Li3AgNp2S6 [C2/m], (100) surface by ML-DFT (r2SCAN) => ionization potential (IP) 5.0 eV